CoSi₂(111) contact to SnO monolayer | ML-r2SCAN+rVV10 | unrelaxed work of separation: 1.21 J/m²
film of Sn(100) on In₂Si₂O₇(010) | ML-r2SCAN+rVV10 (remark: this method failed a lab check) | work of separation: 1.17 J/m²
Zr₂CoIrAs₂ (space group Pm, monoclinic), V_{Co} center | ML-DD-RSH-CAM (remark: further charges may be stable) | transition level above valence band (+1/0): 1.06 eV
double perovskite La₂ZnPtO₆, Na_{Zn} center | ML-HSE06 hybrid DFT (remark: further charges may be stable) | transition level above valence band (0/-1): 0.21 eV
junction between Ge and Al₀.₆₈₇₅In₀.₃₁₂₅As, strained to GaSb (001) | ML-HSE06 with spin–orbit coupling (remark: this method failed a lab check) | hole barrier from the first layer into the second: 0.89 eV
Sr₆Y₂Ga₄O₁₅ (space group P6₃/mmc, hexagonal), Mg_{Y} center | ML-r2SCAN with HSE06 band edges (remark: further charges may be stable) | transition level above valence band (0/-1): 1.25 eV
amorphous Si68Fe32 oxynitride with 15% N | ML-r2SCAN with HSE06's shift (remark: a learned potential made the glass; this method failed a lab check) | predicted Tauc gap: 4.39 eV
TaN(001) (rock salt structure) covered by Pd(111) | ML-r2SCAN+rVV10 (remark: this method failed a lab check) | work of separation: 3.77 J/m²
half-Heusler TmPtSb, Te_{Sb} center | ML-r2SCAN with HSE06 band edges (remark: further charges may be stable; 4f levels left out) | transition level above valence band (+1/0): 0.63 eV
Ca4Nb2O9 (space group P-3c1), Nb and Ca on each other's sites, charge: 0 | ML-r2SCAN meta-GGA | energy to exchange two nearby atoms: 2.22 eV
BeGa₂SiAs₄ (space group P1, triclinic) | ML-r2SCANh | electronic permittivity: 10.1
non-crystalline Zn₀.₆₆Hf₀.₃₄O₁.₃₄ | ML-r2SCAN+rVV10 (remark: a learned potential made the glass) | Young's modulus: 107 GPa
GaOBr bilayer | ML-r2SCAN+rVV10 (remark: this method failed a lab check) | work of separation: 0.215 J/m²
ZnTe(001)–ScSb interface | ML-r2SCAN with HSE06 band edges (remark: this method failed a lab check) | electron barrier: 1.02 eV
LaAg10Al2 (space group Fmmm) | ML-r2SCAN meta-GGA | predicted band gap: 0.00 eV
Sr₂ZrO₄ (space group I4/mmm, tetragonal), Ho_{Sr} center, at the chemical potential limit most favorable to the defect | ML-r2SCAN with HSE06 band edges (remark: further charges may be stable) | formation energy with Fermi level in mid gap: -0.88 eV